Estimates from a network trained on simulations for materials that may not exist.

Compound, Space group, Case, Functional, Remark, Result
Ga₄GeO₈(20-1) (C2/m)/PdS(001) (P4₂/m) heterostructure, -, -, ML-r²SCAN+rVV10 with HSE06 band edges, -, valence offset (film less substrate) -3.3 eV
Bi(0001)/ML ZrS₂ contact, -, -, ML-r²SCAN+rVV10, -, unrelaxed work of separation 0.3 J/m²
orthorhombic ZnGaSnAs₃, C222₁, at 300 kelvin, ML-r²SCAN+rVV10, -, isotopically pure lattice thermal conductivity 19 W/(m K)
tetragonal C₁₉H₁₇ClO, I-4, -, ML-r²SCAN and r²SCAN+rVV10, -, electronic permittivity 2.8
Mg3VCoNi, F-43m, -, ML-DFT (r2SCAN), -, bulk modulus 88 GPa
interface of AlP₀.₀₆₂₅Sb₀.₉₃₇₅ with InAs₀.₁₈₇₅P₀.₅Sb₀.₃₁₂₅ grown on GaSb(001), -, -, ML-HSE06 + spin-orbit coupling, this method failed a lab check, hole barrier from the first layer into the second 0.0 eV
monoclinic Be₅Ge₃, C2/c, "V(Be)[0], at the Be-rich extreme", ML-DFT (r2SCAN), -, formation energy -0.2 eV
Ti3Au on amorphous SiO2, -, -, ML-DFT (r2SCAN), a learned potential made the glass, unrelaxed work of separation 2.1 J/m²
triclinic ZnIn₂GeTeP₅N, P-1, -, "ML-r²SCAN, without spin-orbit coupling, over all directions", -, electron effective mass 0.4 electron masses
triclinic Cr(TiO₄)₂, P1, -, ML-hybrid DFT (HSE06), -, predicted band gap 2.3 eV
Sr4NbNiBiIr, F-43m, -, ML-DFT (r2SCAN), without LO-TO splitting, highest zone-center phonon 234 cm⁻¹
monoclinic Rb₂Ag₄S₃, C2/m, "Sr(Ag), in the growth environment that most promotes this defect", ML-r²SCAN with HSE06 band edges, further charges may be stable, formation energy with Fermi level in mid gap 1.4 eV
P63/mmc MgMoN2(10-10) on P-4m2 AlInP2(001) [zincblende (100)], -, -, ML-r²SCAN+rVV10 with HSE06 band edges, -, valence offset (film less substrate) 1.4 eV
"AuBr(001) (P4₂/ncm)/AlInAs₂(112) (P-4m2) [zincblende (110)] heterostructure, coincidence cell 2", -, -, ML-r²SCAN+rVV10 with HSE06 band edges, -, valence offset (film less substrate) -0.5 eV
Na2Mg3Ta2O9, R32, -, ML-DFT (r2SCAN), -, electronic permittivity 3.3
monoclinic Cs₂CeScS₄, P2/m, -, ML-hybrid DFT (HSE06), -, predicted band gap 2.3 eV
Li2Ti3O8, P63mc, "neutral O vacancy, O-rich", ML-r²SCAN+U, -, formation energy -0.2 eV
tetragonal Sc₂HfN₃, I4/mmm, -, ML-DFT (r2SCAN), -, bulk modulus 238 GPa
interface of SrHf₀.₂₅Ti₀.₇₅O₃ with PbTiO₃ grown on Ca₀.₅Pb₀.₅HfO₃(001), -, -, an ML model of a dielectric-dependent hybrid + spin-orbit coupling, this method failed a lab check, hole barrier from the first layer into the second -1.0 eV
"Pmn21 Cu2CdGeS4(110) on Pna21 CdP2(100), fit 3", -, -, ML-r²SCAN+rVV10 with HSE06 band edges, -, valence offset (film less substrate) -0.3 eV
"crystalline AlN on ZrO₂, with 2 O/nm² at the interface", -, -, ML-DFT (r2SCAN), a learned potential made the glass, unrelaxed work of separation 4.1 J/m²
La₂O₃ in contact with Ga₂AsSb, -, -, ML-r²SCAN with hybrid band edges, a learned potential made the glass; this method failed a lab check, electron barrier 2.4 eV
"amorphous Ta₂O₅–TiO₂–PbO (69.5 mol% Ta₂O₅, 22 mol% TiO₂, 8.5 mol% PbO)", -, -, ML-r²SCAN with HSE06's shift, a learned potential made the glass; this method failed a lab check, predicted Tauc gap 4.4 eV
trigonal Ti₂ZnPdPt, P-3m1, -, ML-DFT (r2SCAN), -, shear modulus 45 GPa
monoclinic Sr₃ScP₃, P2₁/c, V(Sc), ML-hybrid DFT (HSE06), further charges may be stable, transition level above valence band (0/-1) 1.1 eV
Ir(110) (Fm-3m)/MoO₃(100) (Pnma), -, -, ML-r²SCAN+rVV10, this method failed a lab check, work of separation 1.3 J/m²
amorphous In79W21 oxide, -, -, ML-r²SCAN+rVV10, a learned potential made the glass, Young's modulus 90 GPa
Nb2Pb18Xe3O29, P-43m, -, ML-DFT (r2SCAN), -, formation energy -1.4 eV per atom
orthorhombic BaNdGaO₄, P2₁2₁2₁, Mg(Ga), ML-hybrid DFT (HSE06), further charges may be stable; 4f levels left out, transition level above valence band (0/-1) 0.9 eV
NdOBr(001) (P4/nmm)/Cu₃NbS₄(110) (P-43m) heterostructure, -, -, ML-r²SCAN+rVV10 with HSE06 band edges, 4f levels left out, valence offset (film less substrate) -2.5 eV
cubic TmSc₃O₆, Ia-3, -, ML-DFT (r2SCAN), -, static dielectric constant 16
Co2Cr3N5, Cmc21, "neutral N vacancy, N-rich", ML-DFT (r2SCAN), -, formation energy 1.5 eV